Read every value below as a machine-learned estimate of what the stated method would give, not as a calculation or measurement. Some random noise has been added.

For a vacancy decorated with three Be and one Ga on adjacent substitutional sites in silicon (remark: all defects neutral), the cumulative binding energy expected from surrogate HSE06 is about 5.5 eV.
Next is an interstitial C atom and Cl substituting for Si in adjacent positions in the silicon lattice (remark: all defects neutral), where surrogate HSE06 puts the pair binding energy at 2.06 eV.
Estimated stepwise interstitial binding energy for the Hf_i defect attached to a complex of one vacancy and one Se on adjoining lattice sites in Si (Fd-3m) (remark: all defects neutral) (surrogate HSE06): 3.46 eV.
Going by surrogate HSE06, the stepwise interstitial binding energy for the defect in germanium made by adding a single C interstitial to a vacant site bordered by four In in substitutional positions (remark: all defects neutral) should be 3.1 eV.
If surrogate HSE06 is used for the nearest-neighbour configuration of Na occupying one Ge site and interstitial Cu in germanium, the resulting neutral-pair binding energy (positive when the pair is more stable than its separate neutral parts) is 2.0 eV.
In surrogate HSE06, the total binding energy (energy released on assembling the neutral cluster from isolated neutral defects) associated with a vacancy whose nearest neighbours include one Te and three Be in germanium is about 4.26 eV.
Q: What is the surrogate HSE06 overall cluster binding energy (all species neutral, positive when more stable than the fully separated parts) for the Sn3CV complex in germanium? A: 1.56 eV.
The surrogate HSE06 value of the binding energy (energy released when two neutral defects form a neutral pair) for the Na-on-Ge substitution adjacent to Na at a site normally held by Ge in Ge (Fd-3m) is 2.48 eV.
Next is interstitial Ag with Ba on a host lattice site as its nearest neighbour in Si (Fd-3m), where surrogate HSE06 puts the defect-pair binding energy (all species neutral, positive for attraction) at 2.69 eV.
Method: surrogate HSE06; property: pairing energy (isolated neutral defects minus neutral pair, positive if bound); structure: one Na atom in place of a host Si atom in the first coordination shell of an extra Ag atom between lattice sites in SiGe (F-43m); value: 3.1 eV.
[surrogate HSE06] The pair binding energy for the nearest-neighbour pair of an interstitial F atom and Pd at an interstitial site in SiGe (F-43m) (remark: all defects neutral) is 1.12 eV.
Applied to the Cd_Ge substitutional defect immediately neighbouring an interstitial Pd atom in SiGe, ordered as zinc blende (the real alloy is random), surrogate HSE06 gives the pair stabilization energy (energy saved by combining two neutral defects into a neutral complex) as 1.5 eV.
Surrogate HSE06 | the defect in silicon made by adding one N atom in an interstitial position to the Bi2V complex (remark: all defects neutral) | binding energy of the added interstitial | 2.9 eV
Surrogate HSE06 predicts the binding energy (cost of moving the two defects far apart, all species neutral) for a pair of adjacent defects in SiGe, ordered as zinc blende (the real alloy is random) comprising the Cr_i defect and an extra B atom between lattice sites to be about 1.8 eV.
Method: surrogate HSE06; property: binding energy (neutral pair relative to its separate neutral parts, positive if bound); structure: the N interstitial with Ru on the Ge sublattice as its nearest neighbour in Ge; value: 1.58 eV.
